Q: What does ML-r²SCAN give for NaTiOF3 in P21/c?
A: The vibrational free energy at 50 K is 57 meV per atom.

Q: What does ML-r²SCAN give for Ho2Nb2GeSO13 in P3?
A: The vibrational free energy at 50 K is 77 meV per atom.

Task: estimate the ML-r²SCAN result for Sr<sub>2</sub>LaN<sub>2</sub>Br in R-3m, rhombohedral.
Answer: vibrational free energy at 50 K 33 meV per atom

Task: estimate the ML-r²SCAN result for LaZn in P4/mmm, tetragonal.
Answer: vibrational free energy at 50 K 15 meV per atom

Q: What does ML-r²SCAN give for C10H12O3 in P21?
A: The vibrational free energy at 50 K is 208 meV per atom.

Q: What does ML-r2SCAN+rVV10 give for LuLiTeS in P21?
A: The vibrational free energy at 50 K is 32 meV per atom.

Task: estimate the ML-r²SCAN result for K<sub>3</sub>Rb<sub>3</sub>MoSe<sub>3</sub>O<sub>12</sub> in P-3m1, trigonal.
Answer: vibrational free energy at 50 K 53 meV per atom

Q: What does ML-r2SCAN+rVV10 give for KLi<sub>3</sub>Tl<sub>3</sub>InBr<sub>16</sub> in P-1, triclinic?
A: The vibrational free energy at 50 K is 19 meV per atom.

Task: estimate the ML-r²SCAN result for V<sub>5</sub>Ni<sub>5</sub>Te<sub>2</sub>C<sub>2</sub>S<sub>3</sub>O<sub>3</sub> in P4/nmm, tetragonal.
Answer: vibrational free energy at 50 K 55 meV per atom

Q: What does ML-r²SCAN give for Cr<sub>2</sub>Fe<sub>7</sub>Ag<sub>12</sub>Ge<sub>2</sub>O<sub>28</sub> in P-6m2, hexagonal?
A: The vibrational free energy at 50 K is 60 meV per atom.

Task: estimate the ML-r2SCAN+rVV10 result for Tl2SnSb2S6 in P-3.
Answer: vibrational free energy at 50 K 28 meV per atom

Q: What does ML-r²SCAN give for Ag2Zn2P3O9N in P213?
A: The vibrational free energy at 50 K is 84 meV per atom.